ML-r2SCAN+rVV10 gives CsCaMg3As3 (P4/nmm) an incompressibility of 35.7 GPa.
ML-r2SCAN predicts that Zr8Al3Si3B6C6 (Cmcm) has an incompressibility of 199 GPa.
ML-r2SCAN gives LaMgAgBa (F-43m) an incompressibility of 29.8 GPa.
ML-r2SCAN predicts that U4Mg2C5 (R-3m) has an incompressibility of 118 GPa.
ML-r2SCAN+rVV10 gives Cd(SH)I (Pmn21) an incompressibility of 24.8 GPa.
ML-r2SCAN+U predicts that Ca4ZrTi2PdO12 (P21/c) has an incompressibility of 180 GPa.
ML-r2SCAN predicts that Li2CdCl4 (P4122) has an incompressibility of 29.8 GPa.
ML-r2SCAN gives Ba2Cu2SbPF2 (Pma2) an incompressibility of 58 GPa.